ML-r2SCAN+rVV10 with HSE06 band edges gives Si on As's site in Na3Li3As2 (Cmce) (in the growth that favours it most) (remark: further charges may be stable) a formation energy (E_F = E_g/2) of 0.96 eV. an ML model of the study of a defect (r2SCAN, against HSE06's band edges) gives the silicon interstitial in Hf2ON2 (P1) (remark: further charges may be stable) an E_form (mid-gap Fermi level, growth conditions favoring the defect) of 2.57 eV. ML-r2SCAN with HSE06 band edges gives interstitial germanium in SrGeTe2 (R-3m) (in the growth that favours it most) (remark: further charges may be stable) a formation energy (E_F = E_g/2) of 1.31 eV. ML-r2SCAN with HSE06 band edges gives a silver-site vacancy in TmAgS2 (P212121) (in the growth that favours it most) (remark: further charges may be stable) a formation energy (E_F = E_g/2) of -0.30 eV.